Estimates for ideal, clean interfaces

| Formula | Functional | Remark | Work of separation W_sep [J/m2] |
|---|---|---|---|
| Ga (010) on α-MoB-structured MoB (112) | ML-predicted r²SCAN+rVV10 | this method has passed no lab check, and failed one on pairs that react | 2.63 |
| Pm-3m HoTl (100) grown on I4/mcm Mo5Si3 (110) | ML-predicted r²SCAN+rVV10 | - | 3.52 |
| R-3m HgIn(11-20) on P-6m2 MoC(10-10) | ML-predicted r²SCAN+rVV10 | - | 1.71 |
| C2/m As2Te3 (001) grown on P4_2/mnm ZnF2 (100) | ML-predicted r²SCAN+rVV10 | - | 0.34 |
| Ca (111) on Al-terminated 211 MAX-structured Ta2AlC (0001) | ML-predicted r²SCAN+rVV10 | this method has passed no lab check, and failed one on pairs that react | 1.89 |
| Fm-3m Ir (100) grown on Pmmn RuB2 (110) | ML-predicted r²SCAN+rVV10 | - | 5.2 |
| P-3m1 TiSe2(0001) on P42/mnm RuO2(101) | ML-predicted r²SCAN+rVV10 | - | 0.37 |
| Fm-3m Al (110) grown on Pnma PtSi (100) | ML-predicted r²SCAN+rVV10 | - | 2.67 |
| Fm-3m NdSb(100) on Pca21 ZrO2(100) | ML-predicted r²SCAN+rVV10 | this method failed a lab check: work of separation | 1.09 |
| Im-3m W (100) grown on I4/mmm NbGa3 (001) | ML-predicted r²SCAN+rVV10 | - | 4.7 |
| P6_3/mmc Er (0001) grown on P4_2/nmc HgI2 (001) | ML-predicted r²SCAN+rVV10 | this method failed a lab check: work of separation | 2.26 |
| I4/mmm Gd2BiO2 (101) grown on P6_3/mmc Hf2S (0001) | ML-predicted r²SCAN+rVV10 | - | 2.92 |
| P-62m Pd2Si (11-21) grown on P2_12_12_1 BaGeO3 (001) | ML-predicted r²SCAN+rVV10 | this method failed a lab check: work of separation | 1.05 |
| La (111) on Ga2O3 (100) (β-gallia type) | ML-predicted r²SCAN+rVV10 | this method failed a lab check: a work of adhesion's change between two substrates | 1.53 |
| Pd(001) on LaAlO3(11−20) (rhombohedral perovskite structure) | ML-predicted r²SCAN+rVV10 | this method failed a lab check: a work of adhesion's change between two substrates | 1.42 |
| Pnma BaBr2(100) on P42/mnm SnO2(100) | ML-predicted r²SCAN+rVV10 | - | 0.74 |
| Pm-3m Ti3InN (111) grown on P-31m PbSb2O6 (11-20) | ML-predicted r²SCAN+rVV10 | this method failed a lab check: work of separation | 4.7 |
| R32 Ni3S2(10-11) on P63mc BeO(10-10) | ML-predicted r²SCAN+rVV10 | this method failed a lab check: work of separation | 0.54 |
| R-3m Bi3Se4(0001) on Fm-3m Al(111) | ML-predicted r²SCAN+rVV10 | - | 1.01 |
| I4/m Ga2Te5(101) on Pnma SrZnO2(101) | ML-predicted r²SCAN+rVV10 | - | 0.55 |
| I4/m Nb5Se4 (100) grown on Pm-3m YAg (100) | ML-predicted r²SCAN+rVV10 | - | 1.65 |
| Fm-3m TaN (100) grown on P6_3/mmc Sr (10-10) | ML-predicted r²SCAN+rVV10 | - | 1.41 |
| Fm-3m NdTe (100) grown on P6_3/mmc LiO (10-12) | ML-predicted r²SCAN+rVV10 | this method failed a lab check: work of separation | 3.13 |
| P6_3/mmc Zr2InN (0001) grown on R-3m Ba3V2O8 (0001) | ML-predicted r²SCAN+rVV10 | this method failed a lab check: work of separation | 0.36 |
| P4/nmm TaMoN (001) grown on Cmcm TaB (111) | ML-predicted r²SCAN+rVV10 | - | 2.86 |
| C2/m NbSb2 (20-1) grown on P6_3/mmc V2GaC (0001) | ML-predicted r²SCAN+rVV10 | - | 3.42 |
| P-3m1 Ni2In3 (10-10) grown on C2/m MgV2O6 (10-1) | ML-predicted r²SCAN+rVV10 | this method failed a lab check: work of separation | 0.85 |
| Pnma TiSi (001) grown on Imma BaAg2 (011) | ML-predicted r²SCAN+rVV10 | - | 1.43 |
| P6/mmm TiB2 (0001) grown on P4_2/mnm MgF2 (101) | ML-predicted r²SCAN+rVV10 | this method failed a lab check: work of separation | 1.55 |
| R-3m Ba3Nb2O8 (0001) grown on R-3c CaCO3 (0001) | ML-predicted r²SCAN+rVV10 | - | 0.4 |
| La (111) on C (001) (diamond type) | ML-predicted r²SCAN+rVV10 | this method failed its lab check | 3.16 |
| P6_222 TaGe2 (10-11) grown on Pnma PbBr2 (001) | ML-predicted r²SCAN+rVV10 | this method failed a lab check: work of separation | 0.73 |